ML estimates for materials that may not exist (not simulated directly).

Formula; Space group; Case; Functional; Remark; Result
Rh5Ir4; I4/mmm; neutral Rh vacancy, Rh-rich; ML-r2SCAN; -; E_form 1.98 eV
K4InPS2; R-3m; -; ML-r2SCAN; -; valence-band hole effective mass 3.4 m_0
GaSbON2; C2/m; -; ML-HSE06; -; estimated E_g 2.31 eV
BaNiAl; P-62m; -; ML-r2SCAN; -; ω_p 3.11 eV
film of Al0.6Sc0.4O1.5 on GaSb; -; -; ML-r2SCAN with hybrid band edges; "a learned potential made the glass; this method failed a lab check"; electron barrier from GaSb into Al0.6Sc0.4O1.5 2.47 eV
CoSnSi; P2_1/m; Sn/Si site exchange, charge: 0; ML-r2SCAN; -; formation energy of a close antisite pair 0.67 eV
W (110)–monolayer InSe interface; -; -; ML-r2SCAN+rVV10; -; unrelaxed work of separation W_sep 4.24 J/m2
Ca3Cu8O11; Pmmn; -; ML-r2SCAN+U and HSE06; -; static ε_r 11.0
(10-17)-oriented Cu5SeS4 surface; R-3m; -; ML-r2SCAN; -; surface formation energy 0.39 J/m2
Al3GaCu3Pd16Au; C2/m; -; ML-r2SCAN; -; shear elastic modulus 52 GPa
Al0.6875Ga0.3125As/Al0.8125Ga0.1875As0.5P0.5 on In0.125Ga0.875As(001); -; -; ML-HSE06 + spin-orbit coupling; this method failed a lab check; electron barrier from Al0.6875Ga0.3125As into Al0.8125Ga0.1875As0.5P0.5 -0.33 eV
AgCdInS3; I-42d; point defect Cd_{i}, in the growth that favours it most; ML-r2SCAN+rVV10 with HSE06 band edges; further charges may be stable; midgap formation energy 1.80 eV
amorphous S0.56As0.4Sb0.04; -; -; an ML model of a learned potential; -; density (d) 3.17 g/cm3
MgPd2Cu; P4/mmm; neutral Pd vacancy, Pd-rich; ML-r2SCAN; -; E_form 1.60 eV
Ta4SiC3; P63/mmc; -; ML-r2SCAN; -; intrinsic resistivity at 300 K 42.2 μΩ-cm
amorphous SiO2/HfO2 stack with an oxide layer whose cations are 50% lutetium and 50% scandium; -; -; ML-r2SCAN; "a learned potential made the glass; this method failed a lab check; the HfO2 is largely crystalline"; ΔV_T -0.188 V